Properties predicted by machine learning for known or invented materials (not first-principles results).

cubic ordered AlSb0.125As0.875 (F-43m), neutral vacancy on the As sublattice (V_{As}), As-rich by ML-DFT-r2SCAN -> energy of formation 4.25 eV
amorphous Ti0.7La0.3O1.59N0.18 on monolayer MoTe2 by ML-r2SCAN with hybrid band edges (remark: a learned potential made the glass; this method failed a lab check) -> conduction-band offset ΔEc (Ti0.7La0.3O1.59N0.18 minus MoTe2) 1.03 eV
Ca2Zr6ZnC9 (P6/mmm), C and Ca on each other's sites, charge: 0 by ML-DFT-r2SCAN -> energy cost of swapping two nearby atoms 6.95 eV
Mg5Ta2Ag9O12 (Cmmm) by ML-DFT-r2SCAN -> predicted band gap 0.00 eV